Surrogate-model predictions

We ran ML-estimated HSE06 on P migration by the interstitial mechanism in SiC (F-43m) (3C, charge +2) and found that its migration barrier is 2.17 eV. We ran surrogate HSE06 on As migration by the interstitial mechanism in Si3N4 (P63/m) (β-phase, charge +3) and found that its diffusion barrier is 0.3 eV. We ran ML-estimated r2SCAN on substitutional Br on the O sublattice diffusing with a O vacancy, q = +3 in ZrSiO4 (zircon-type) and found that its migration barrier is 2.69 eV.